ML-r2SCAN gives AgLi4F5 (Immm) a conduction-band effective mass of 0.74 m₀.
ML-r2SCAN predicts that CoNi3La8O16 (C2/m) has a conduction-band effective mass of 1.80 m₀.
ML-r2SCAN+rVV10 gives Si3H4N4O (P21/c) a conduction-band effective mass of 0.57 m₀.
ML-r2SCAN+rVV10 predicts that FePS3 (C2/m) has a conduction-band effective mass of 6.9 m₀.
ML-HSE06 with spin-orbit coupling where it matters, over all directions predicts that AgGePS (Pca21) has a conduction-band effective mass of 0.209 m₀.
ML-r2SCAN gives NaPuSeS (R3m) a conduction-band effective mass of 10.2 m₀.
ML-r2SCAN+U+rVV10 gives SeI2·2H2O (C2/m) a conduction-band effective mass of 0.44 m₀.
ML-r2SCAN+rVV10 predicts that BaSrSiSe4 (I-4) has a conduction-band effective mass of 1.06 m₀.
ML-r2SCAN+rVV10 gives RbCuTe (P4/nmm) a conduction-band effective mass of 0.205 m₀.
ML-HSE06 with spin-orbit coupling where it matters, over all directions gives AlSCl (P63mc) (carriers: electrons) a conduction-band effective mass of 0.55 m₀.
ML-r2SCAN gives MnInGaF6 (P312) a conduction-band effective mass of 0.72 m₀.
ML-r2SCAN+rVV10 predicts that In2NaRbCl8 (I-4) has a conduction-band effective mass of 0.60 m₀.
ML-r2SCAN+rVV10 gives C20H14F4O4 (P-1) a conduction-band effective mass of 5.9 m₀.
ML-r2SCAN+U gives CuTi2Gd3O9 (I23) a conduction-band effective mass of 2.64 m₀.
ML-r2SCAN gives MgZn2Si2Ag2O8 (Amm2) a conduction-band effective mass of 0.43 m₀.
ML-r2SCAN+rVV10 gives ZrInRbBr6 (P-31c) a conduction-band effective mass of 8.3 m₀.
ML-r2SCAN+rVV10 predicts that CdCs2Se2 (Ibam) has a conduction-band effective mass of 0.274 m₀.
ML-r2SCAN+rVV10 predicts that SiP4S7 (P-3m1) has a conduction-band effective mass of 0.32 m₀.
ML-r2SCAN+U predicts that Na3YCo2BWO10 (P3m1) has a conduction-band effective mass of 3.0 m₀.
ML-r2SCAN+rVV10 gives Ga4NaI5 (I4/m) a conduction-band effective mass of 0.32 m₀.
ML-r2SCAN predicts that ordered Na0.5Li0.5F (Pnma) has a conduction-band effective mass of 0.63 m₀.
ML-r2SCAN+rVV10 predicts that Ge2As2Se5 (P-3m1) has a conduction-band effective mass of 0.200 m₀.
ML-r2SCAN+rVV10 gives Rb2VTeS2 (Cmc21) a conduction-band effective mass of 3.2 m₀.
ML-r2SCAN predicts that AgMgEuH6 (R32) has a conduction-band effective mass of 1.94 m₀.
ML-r2SCAN+rVV10 predicts that Cs2K3P2Au (F-43m) has a conduction-band effective mass of 0.34 m₀.
ML-r2SCAN gives Al5As3Se3 (P-3) a conduction-band effective mass of 0.42 m₀.
ML-r2SCAN+rVV10 predicts that C6H22N4O16P4Zn4 (Pc) has a conduction-band effective mass of 1.01 m₀.
ML-r2SCAN+rVV10 gives C15H12N2O4 (P-1) a conduction-band effective mass of 7.7 m₀.
ML-r2SCAN predicts that TaO5P (Pna21) has a conduction-band effective mass of 1.22 m₀.
ML-r2SCAN+rVV10 predicts that ordered Hg0.5Cd0.5At2 (P-4m2) has a conduction-band effective mass of 0.122 m₀.
ML-r2SCAN+rVV10 predicts that MgAl3TeH9 (Cm) has a conduction-band effective mass of 0.61 m₀.
ML-r2SCAN+rVV10 predicts that K16Mn7Tl8At32Ru (P3) has a conduction-band effective mass of 2.9 m₀.